Surrogate-model predictions

film of Fdd2 Ba3P4(010) on R-3m Sr2NBr(10-14) / estimated r2SCAN+rVV10 / work of separation 0.48 J/m²
Cu3Au(111) bonded to Si2N2O(010) / estimated r2SCAN+rVV10 (remark: this method failed its lab check) / work of separation 1.59 J/m²
film of Fm-3m Fe3Al(100) on Pnma CsPbBr3(010) / estimated r2SCAN+rVV10 (remark: this method failed a lab check: work of separation) / work of separation 1.12 J/m²
film of Fm-3m Ir(111) on Pbcn Mo2C(101) / estimated r2SCAN+rVV10 / work of separation 4.64 J/m²
film of P-62m Pd2Ge(10-10) on I41/amd Sn(100) / estimated r2SCAN+rVV10 / work of separation 2.05 J/m²
film of Pm-3m NbRh3(100) on Pnma PdSi(011) / estimated r2SCAN+rVV10 / work of separation 3.96 J/m²
film of P63/mmc Co(10-10) on I4/mmm La2O2Te(102) / estimated r2SCAN+rVV10 (remark: this method failed a lab check: work of separation) / work of separation 1.28 J/m²
film of P21/c Pd7Se2(10-1) on Pm-3m YZn(100) / estimated r2SCAN+rVV10 / work of separation 3.99 J/m²
P212121 GeF2(101) on P63/mmc BN(0001) / estimated r2SCAN+rVV10 / work of separation 0.23 J/m²
film of P63/mcm Hf5Ge3(10-10) on Pbam Ru5Si3(110) / estimated r2SCAN+rVV10 / work of separation 4.73 J/m²
film of P-6m2 ZrTe(10-11) on Fd-3m YNi2(100) / estimated r2SCAN+rVV10 / work of separation 2.81 J/m²
film of Pm-3n Nb3Ge(100) on Cmcm HfSi2(001) / estimated r2SCAN+rVV10 / work of separation 3.96 J/m²
film of I4/mmm VNi3(101) on Fd-3m YRh2(110) / estimated r2SCAN+rVV10 / work of separation 4.75 J/m²
film of Pm-3m TbHg(111) on C2/m Ta2Te3(20-1) / estimated r2SCAN+rVV10 / work of separation 1.55 J/m²
film of P-3m1 Ti2O(10-10) on I4/mcm CsN3(112) / estimated r2SCAN+rVV10 (remark: this method failed a lab check: work of separation) / work of separation 1.46 J/m²
film of P213 RhSi(100) on P2/c ZnWO4(010) / estimated r2SCAN+rVV10 (remark: this method failed a lab check: work of separation) / work of separation 0.99 J/m²